# Output of a DFT surrogate for materials that may not exist

compound; space group; case; method; surface energy [J/m²]
Be₄Cu(231); I4/m, No. 87; -; ML-r2SCAN; 1.9
V2SnC; P63/mmc; (10-12) surface; ML-r2SCAN; 1.6
Ag₉Al₂₇Bi₁₈SSe₁₇(100); Pmm2, No. 25; -; ML-r2SCAN; 0.5
Br₂Cl₂KMgNa(101); Pnma, No. 62; -; ML-r2SCAN; 0.2
CsC8; P6222; (11-20) surface; ML-r2SCAN; 1.0
CoGeS₃(100); Cc, No. 9; -; ML-r2SCAN+rVV10; 0.4
NZP-type BaO₂₄P₆Zr₄(32̄1̄2); -; -; ML-r2SCAN; 1.0
As₄Ta₅(001); I4/m, No. 87; -; ML-r2SCAN; 1.3
BBeNZr₂(001); P2₁/c, No. 14; -; ML-r2SCAN; 2.4
GaMnNaO₄(201̄); C2, No. 5; -; ML-r2SCAN; 0.9
SrCu2SiB4O10; P42/mbc; (201) surface; ML-r2SCAN+U+rVV10; 0.9
Ga₂Pt₅(001); P4/mmm, No. 123; -; ML-r2SCAN; 1.6
CrSe₅Ta(001); P2₁/m, No. 11; -; ML-r2SCAN+rVV10; 0.2
MnGeOS; P4/nmm; (111) surface; ML-r2SCAN; 0.3
Fe₇PdTe₅(010); C2/c, No. 15; -; ML-r2SCAN; 0.3
AlAu4; I4/m; (101) surface; ML-r2SCAN; 1.1
Ag₂PbSe₄Sn(001); Ama2, No. 40; -; ML-r2SCAN; 0.2
Br₅CsPb₂(001); I4/mcm, No. 140; -; ML-r2SCAN+rVV10; 0.2
CeCoSi; P63/mmc; (0001) surface; ML-r2SCAN; 1.5
BaNb₂Sb₂(101̄1); P3̄m1, No. 164; -; ML-r2SCAN; 0.6
SrZrMn2Al2Ni4; P1; (110) surface; ML-r2SCAN+rVV10; 1.6
Al₉Lu₂Rh₃(061); Cmcm, No. 63; -; ML-r2SCAN; 1.8
Al₆Ba₄Sm(0001); P6̄m2, No. 187; -; ML-r2SCAN; 0.6
Ra₂S₄Zr(114); I4/mmm, No. 139; -; ML-r2SCAN+rVV10; 0.6
Ir₆La₂Sc(331); Fm3̄m, No. 225; -; ML-r2SCAN; 1.8
BiBTeO6; P-31c; (10-10) surface; ML-r2SCAN+rVV10; 0.9
lithium tetrahydridoborate (LiBH₄); P4₂/nmc, No. 137; (110)-oriented surface; ML-r2SCAN; 0.1
In₂N₄W₃(011̄5); R3̄m, No. 166; -; ML-r2SCAN; 1.4
Cr3Fe2N; P41212; (001) surface; ML-r2SCAN; 2.2
La6Ti20MoC26; R-3m; (01-12) surface; ML-r2SCAN; 1.3
P₂PbS₂Ta₃(0001); P6₃/mmc, No. 194; -; ML-r2SCAN; 0.3
RuTe₁₂V₅(001); Cm, No. 8; -; ML-r2SCAN; 0.1